Estimates, from a fitted model

Columns: ML-estimated energy gap [eV]; ML-estimated shear modulus [GPa]; ML-estimated enthalpy of formation [eV/atom]
Cd0.05Co0.95SO4, 4.05 40 -1.54
Al<sub>2</sub>K<sub>3</sub>GeAsO<sub>9</sub>, 5.17 26 -2.45
NiO<sub>0.85</sub>F<sub>0.15</sub>, 3.79 76 -1.34
CsCd<sub>4</sub>In<sub>4.92</sub>Rb<sub>0.08</sub>Se<sub>12</sub>, 1.75 13 -0.74
RbAg5(AsS4)2, 1.99 13 -0.30
BaTb0.99Ho0.01AgTe3, 1.41 20 -1.41
monoclinic WRb<sub>4</sub>Ge<sub>8</sub>S<sub>20</sub> (P2<sub>1</sub>/c, #14), 2.42 12 -0.73
orthorhombic Er<sub>2</sub>Ba<sub>3</sub>B<sub>4</sub>O<sub>12</sub> (Pna2<sub>1</sub>, #33), 5.68 39 -3.29